body-centered cubic Ta, dilute Ag solute by ML-r2SCAN meta-GGA -> enthalpy of solution from the pure element 1.00 eV
GaZn3GdSrO7 (P63mc), (11-20) facet, from the bulk band edges by ML-r2SCAN meta-GGA -> E_vac − E_VBM 5.95 eV
Sc2NiGeO6 (Fm-3m) by ML-r2SCAN+U -> bulk elastic modulus 213 GPa
GeS2 (C2) by ML-HSE06 hybrid DFT -> formation enthalpy -0.37 eV per atom